Estimates, from a fitted model

Columns: ML-estimated heat of formation [eV/atom]; ML-estimated Debye characteristic temperature [kelvin]
Ge2Nd2O5, -2.74 360
BiCeSe2O, -1.80 200
YBrO4, -1.52 340
FeHf, -0.29 370
ZnCo2O3 (C2/c, monoclinic), -1.43 470
TbSbS4, -1.08 250
PtPd3, -0.03 270
P2/c PdSnF6, -2.20 260